Machine-learning estimates, not calculations

compound & symmetry & system & method & remark & result \\
\hline
beta-Si3N4 & P63/m & one Ba atom in place of a host Si atom immediately neighbouring a single Ti atom replacing Si & ML-predicted HSE06 & - & binding energy (positive if they attract) (Fermi level at mid-gap) 0.49 eV \\
cubic BN & - & Cl atom at an interstitial site beside Mg on the B site & estimated HSE06 & - & pair binding energy (Mg_B(-1) + Cl_i(0) → Mg_B–Cl_i(-1)) 0.95 eV \\
α-quartz SiO2 & - & nearest-neighbour pair of an interstitial Cu atom and the Cu_i defect & surrogate HSE06 & - & reaction energy gain for Cu_i(-1) + Cu_i(+1) → Cu_i–Cu_i(0) 2.58 eV \\
monoclinic hafnium oxide & P2$_{1}$/c & defect pair of hafnium-site tantalum and the vanadium interstitial & ML-predicted HSE & - & association energy for Fermi energy at mid-gap (energy released on pairing) -0.37 eV \\
4H-SiC & - & substitutional P on the C site adjacent to the In-on-C substitution & ML-HSE06 & shallow levels aren't counted & ε(+2/+1) measured down from the conduction band edge 2.45 eV \\
2H-AlN & - & Mn on Al's site next to Ta on Al's site & ML-HSE06 & shallow levels aren't counted & E(+2/+1) − E_VBM 1.19 eV \\
hexagonal La2O3 & - & complex of Sr on the La sublattice and a single Be atom replacing La at nearest-neighbour separation & ML-estimated HSE06 & - & reaction energy gain for Be_La(-2) + Sr_La(-1) → Be_La–Sr_La(-3) -0.09 eV \\
fluorite CaF2 & - & substitutional tin on the calcium sublattice next to interstitial oxygen & surrogate HSE06 & shallow levels aren't counted & +2/+1 level, VBM-referenced 2.9 eV \\
diamond cubic Si & - & interstitial Na beside Sb replacing a Si atom & surrogate HSE06 & - & binding energy for Sb_Si(+1) + Na_i(+1) → Sb_Si–Na_i(+2) -0.39 eV \\
anatase TiO2 & I41/amd & C_i defect in the first coordination shell of one N atom in place of a host O atom & ML-HSE06 & - & neutral complex dissociation energy 2.8 eV \\
rhombohedral LaAlO3 & R-3c & Sc_La-Cr_i complex & estimated HSE06 & - & binding energy (positive if they attract) (Sc_La(0) + Cr_i(0) → Sc_La–Cr_i(0)) 0.65 eV \\
α-BeO & - & W at a Be site paired with a Be vacancy & estimated HSE06 & - & binding energy (positive if they attract) (W_Be(-2) + v_Be(-2) → W_Be–v_Be(-4)) -1.26 eV \\
cubic GaAs & - & 1NN complex of one Ni atom in an interstitial position with a vacancy left by a missing Ga atom & ML-predicted HSE06 & - & energy released by the reaction v_Ga(0) + Ni_i(+1) → v_Ga–Ni_i(+1) 1.34 eV \\
diamond (C) & - & Ti at a site normally held by C next to S substituting for C & estimated HSE06 & shallow levels aren't counted & ε(+2/+1) above the valence band maximum 1.93 eV \\
monoclinic ZrO2 & - & complex of a single Zr vacancy and the Ga-on-O substitution at nearest-neighbour separation & ML-estimated HSE06 & shallow levels aren't counted & thermodynamic charge transition level (+1/-1) from the valence band 2.57 eV \\
θ-Al2O3 & - & Nb(i) with charge +5 & estimated r2SCAN & - & migration barrier 2.03 eV \\
wurtzite ZnO & - & nearest-neighbour configuration of Cu substituting for Zn and a single Cu atom replacing Zn & estimated HSE06 & - & binding energy when E_F lies at the valence band's top 0.03 eV \\
MgO & Fm-3m & first-neighbour pair formed by interstitial Cl and one Na atom in place of a host Mg atom & ML-HSE06 & - & binding energy (positive if they attract) (Fermi level at mid-gap) 0.71 eV \\
litharge-type SnO & - & missing O atom beside a Si_Sn substitution & surrogate HSE06 & - & binding energy associated with Si_Sn(0) + v_O(0) → Si_Sn–v_O(0) 0.08 eV \\
ZnS & F-43m & Ga on interstitial sites, q = +3, zinc-blende & surrogate HSE06 & - & migration barrier 1.38 eV \\
wurtzite GaN & - & Ga_i defect directly beside Ge substituting for Ga & ML-HSE06 & - & binding energy evaluated at mid-gap -1.02 eV \\
InGaAs2 & P-4m2 & +3 state of F(As) diffusing via V(As), ordered zinc-blende & surrogate r2SCAN & - & migration barrier 2.21 eV \\
cubic GaP & - & one Cu atom in place of a host Ga atom with Mg at a site normally held by Ga as its nearest neighbour & estimated HSE06 & - & binding energy of the neutral pair 0.22 eV \\
crystalline InGaZnO4, with Ga and Zn ordered in rows & - & Nb at a site normally held by Ga adjacent to Ge occupying one Zn site & surrogate HSE06 & - & neutral complex dissociation energy -0.76 eV \\
HfSiO4 & I41/amd & first-neighbour pair formed by one Ta atom in place of a host Hf atom and Al at a site normally held by Si & surrogate HSE06 & - & binding energy (positive if they attract) (Al_Si(-1) + Ta_Hf(0) → Al_Si–Ta_Hf(-1)) 0.13 eV \\
Y2O3 (yttria) & Ia-3 & vanadium diffusing interstitially, bixbyite, charge state +1 & estimated r2SCAN & - & migration barrier 1.83 eV \\
rutile SnO2 & P42/mnm & Mg_Sn substitution paired with silicon on the tin site & estimated HSE06 & shallow levels aren't counted & +2/+1 level, VBM-referenced 0.08 eV \\
cuprite (Cu2O) & - & Sc_Cu-V_Cu pair & ML-HSE06 & - & binding energy (positive if they attract) (Sc_Cu(+2) + v_Cu(-1) → Sc_Cu–v_Cu(+1)) 1.66 eV \\
fcc Pt & - & P_Pt–V_Pt pair & ML-predicted r2SCAN & - & hopping barrier for long-range diffusion 0.65 eV \\
WSe2 & P63/mmc & Ni in interstitial configuration in charge state +2, bulk 2H & surrogate r2SCAN & - & migration enthalpy 1.14 eV \\
zinc-blende GaSb & - & Mo-on-Ga substitution with the Te_Sb substitutional defect as its nearest neighbour & ML-predicted HSE06 & shallow levels aren't counted & energy of the +2/+1 transition above the valence band top 0.09 eV \\
β-Ga2O3 & C2/m & Mo_Ga substitution beside a Fe atom occupying a Ga site & estimated HSE06 & shallow levels aren't counted & +2/+1 thermodynamic level (from VBM) 2.14 eV \\